Task: estimate the ML-DFT-HSE06 result for V(O) in Nb4Sr2Li2O13 (space group I4/mmm) (remark: further charges may be stable).
Answer: transition level above valence band (0/-1) 3.32 eV

Task: estimate the ML-r²SCAN with HSE06 band edges result for Mg(H) in Ho3AcO12H12 (space group Cm) (remark: further charges may be stable; 4f levels left out).
Answer: transition level above valence band (0/-1) 4.30 eV

Q: What does ML-r²SCAN with HSE06 band edges give for Rh(i) in RhYbF6 (space group Pmn2_1) (remark: further charges may be stable)?
A: The transition level above valence band (0/-1) is 3.51 eV.

Q: What does ML-r²SCAN with HSE06 band edges give for B(Al) in Ag2AlO4B (space group P2_1) (remark: further charges may be stable)?
A: The transition level above valence band (0/-1) is 3.02 eV.

Task: estimate the ML-DFT-HSE06 result for V(Mo) in ordered W0.875Mo0.125S2 (space group P-6m2) (remark: further charges may be stable).
Answer: transition level above valence band (0/-1) 0.44 eV

Q: What does ML-DFT-HSE06 give for B(Sn) in SnCuB2Te4S (space group I-4) (remark: further charges may be stable)?
A: The transition level above valence band (0/-1) is 0.11 eV.

Q: What does ML-DD-RSH-CAM give for N(O) in lutetium oxyorthosilicate (Lu2SiO5) (space group C2/c) (remark: further charges may be stable)?
A: The transition level above valence band (0/-1) is 3.95 eV.

Task: estimate the ML-r²SCAN+rVV10 with HSE06 band edges result for Sb(Se) in gallium(II) selenide (GaSe) (space group R3m) (remark: further charges may be stable).
Answer: transition level above valence band (0/-1) 0.11 eV